Machine-learning estimates, not calculations

ML-r2SCAN predicts that diffusion of the As$_{\mathrm{O}}$-v$_{\mathrm{O}}$ complex in monoclinic O$_2$Zr (P2$_1$/c, #14) (monoclinic, q=-1) has a migration barrier of 2.9 eV. ML-predicted HSE06 predicts that migration of the He interstitial in monoclinic Ga$_2$O$_3$ (C2/m, #12) (β-phase, q=0) has a migration barrier of 0.56 eV. surrogate HSE06 predicts that diffusion of the O$_{\mathrm{Te}}$-v$_{\mathrm{Te}}$ complex in cubic CdTe (F$\bar{4}$3m, #216) (zinc-blende, q=+2) has a migration barrier of 1.27 eV. estimated r2SCAN predicts that diffusion of the Zr$_{\mathrm{Ca}}$-v$_{\mathrm{Ca}}$ complex in cubic CaF$_2$ (Fm$\bar{3}$m, #225) (fluorite-type, q=0) has a migration barrier of 2.79 eV. estimated HSE06 predicts that diffusion of the F$_{\mathrm{O}}$-v$_{\mathrm{O}}$ complex in tetragonal O$_2$Ti (I4$_1$/amd, #141) (anatase, q=+3) has a migration barrier of 1.3 eV. surrogate HSE06 gives diffusion of the In$_{\mathrm{Hf}}$-v$_{\mathrm{Hf}}$ complex in orthorhombic HfO$_2$ (Pca2$_1$, #29) (polar orthorhombic, q=-5) a migration barrier of 2.49 eV. estimated r2SCAN predicts that migration of the Ta interstitial in cubic GaSb (F$\bar{4}$3m, #216) (zinc-blende, q=+2) has a migration barrier of 1.61 eV. ML-r2SCAN gives migration of the Ga interstitial in cubic SeZn (F$\bar{4}$3m, #216) (zinc-blende, q=+1) a migration barrier of 0.95 eV. ML-predicted HSE06 gives migration of the B interstitial in rhombohedral AlLaO$_3$ (R$\bar{3}$c, #167) (rhombohedral, q=+1) a migration barrier of 1.6 eV. ML-HSE06 predicts that B migration by the interstitial mechanism in InGaAs2 (P-4m2) (ordered zinc-blende, charge -1) has a migration barrier of 1.08 eV. surrogate r2SCAN gives Ni migration by the vacancy mechanism in SiC (F-43m) (3C, on C's site, paired with a vacancy of C, charge 0) a migration barrier of 4.96 eV. estimated r2SCAN predicts that migration of the Re interstitial in rhombohedral LiO$_3$Ta (R3c, #161) (rhombohedral, q=0) has a migration barrier of 1.53 eV. ML-estimated HSE06 gives migration of the Mn interstitial in tetragonal HfO$_4$Si (I4$_1$/amd, #141) (zircon-type, q=0) a migration barrier of 0.56 eV. ML-estimated HSE06 predicts that diffusion of the I$_{\mathrm{O}}$-v$_{\mathrm{O}}$ complex in hexagonal BeO (P6$_3$mc, #186) (wurtzite, q=+1) has a migration barrier of 5.42 eV. ML-estimated HSE06 predicts that Ga migration by the interstitial mechanism in InP (F-43m) (zinc-blende, charge -1) has a migration barrier of 1.11 eV.